compound  space group  system  theory  remark  result
Ca3Pb4S7  R3, #146  Bi_Pb center, in the growth environment that most promotes this defect  ML-r2SCAN with HSE06 band edges  further charges may be stable  formation energy (EF = Eg/2) 0.21 eV
AlP  P63mc  Y on Al's site, in the growth that favours it most  ML-r2SCAN with HSE06 band edges  further charges may be stable  formation energy (EF = Eg/2) 2.01 eV
LS2  Pbcm, #57  v_O center, in the growth environment that most promotes this defect  ML-r2SCAN with HSE06 band edges  further charges may be stable  formation energy (EF = Eg/2) 1.08 eV
BaGa4O7  Pmn21, #31  Ni_Ga center, in the growth environment that most promotes this defect  ML-r2SCAN with HSE06 band edges  further charges may be stable  formation energy (EF = Eg/2) 1.21 eV
LaY7O12  C2/c, #15  Tb_Y center, in the growth environment that most promotes this defect  ML-r2SCAN with HSE06 band edges  further charges may be stable  formation energy (EF = Eg/2) 0.02 eV
carborundum  P63mc, #186  P_Si center  an ML model of the study of a defect (r2SCAN, against HSE06's band edges, with one trapped carrier's self-interaction removed)  further charges may be stable  E_form (mid-gap Fermi level, growth conditions favoring the defect) 0.05 eV
GaAl6Sb7  R3  interstitial H  an ML model of the study of a defect (r2SCAN+rVV10, against HSE06's band edges)  further charges may be stable  E_form (mid-gap Fermi level, growth conditions favoring the defect) 1.58 eV
HgSnS3  C2221, #20  v_Sn center, in the growth environment that most promotes this defect  ML-r2SCAN with HSE06 band edges  further charges may be stable  formation energy (EF = Eg/2) 1.52 eV
tungsten(IV) selenide  P63/mmc, #194  Nb_W center, in the growth environment that most promotes this defect  ML-r2SCAN+rVV10 with HSE06 band edges  further charges may be stable  formation energy (EF = Eg/2) -0.42 eV
Mg3CdTe4  I-42m, #121  Li_Mg center  an ML model of the study of a defect (r2SCAN+rVV10, against HSE06's band edges, with one trapped carrier's self-interaction removed)  further charges may be stable  E_form (mid-gap Fermi level, growth conditions favoring the defect) 0.18 eV
AgBiSe2  R-3m  Pm on Ag's site, in the growth that favours it most  ML-r2SCAN with HSE06 band edges  further charges may be stable  formation energy (EF = Eg/2) 0.46 eV
Ga4Sb3As  P-43m  interstitial Mg  an ML model of the study of a defect (r2SCAN+rVV10, against HSE06's band edges)  further charges may be stable  E_form (mid-gap Fermi level, growth conditions favoring the defect) 1.32 eV
Sr9Cu2Zn4O14  C2/m, #12  Dy_Zn center, in the growth environment that most promotes this defect  ML-r2SCAN with HSE06 band edges  further charges may be stable  formation energy (EF = Eg/2) 1.24 eV
Al2SbAs  I-42d  As on Al's site, in the growth that favours it most  ML-r2SCAN+rVV10 with HSE06 band edges  further charges may be stable  formation energy (EF = Eg/2) 2.26 eV
cadmium germanium diarsenide  I-42d, #122  Ag_i center  an ML model of the study of a defect (r2SCAN, against HSE06's band edges)  further charges may be stable  E_form (mid-gap Fermi level, growth conditions favoring the defect) 1.21 eV
KBeCrS3  Cmcm, #63  Cl_S center  an ML model of the study of a defect (r2SCAN+rVV10, against HSE06's band edges)  further charges may be stable  E_form (mid-gap Fermi level, growth conditions favoring the defect) 0.82 eV